Within ML-r²SCAN+rVV10, Ba8Bi3Sb2 (Cmmm) is found to have a plasma frequency of 1.07 eV.

Dy3As3P4S2 (Pmc21) was studied in ML-r2SCAN, where its ħω_p (r²SCAN) equals 2.07 eV.

Within ML-r²SCAN+rVV10, Cu3ZrSe4 (P-43m) is found to have a plasma frequency of 2.16 eV.

Ba2Ru2ZnSb4 (Cm) was studied in ML-r2SCAN, where its plasma frequency equals 2.61 eV.

Within ML-r2SCAN, Ca3ZnFe8Pd8 (I4/mmm) is found to have a plasma frequency of 3.82 eV.

Sr8AuN2 (C2/m) was studied in ML-r²SCAN+rVV10, where its plasma frequency equals 1.91 eV.

CuTi4Se8 (P-3m1) was studied in ML-r2SCAN, where its plasma frequency equals 2.26 eV.

La4Cu3Si (Pm) was studied in ML-r2SCAN, where its plasma frequency equals 2.10 eV.

Within ML-r²SCAN+rVV10, Hg3Te (R-3m) is found to have a plasma frequency of 4.89 eV.

Within ML-r2SCAN, V5W7 (C2/m) is found to have a plasma frequency of 6.23 eV.

Sr4BiRh (C2/c) was studied in ML-r2SCAN, where its plasma frequency equals 1.71 eV.

La4Zn2In (R-3m) was studied in ML-r2SCAN, where its plasma frequency equals 2.64 eV.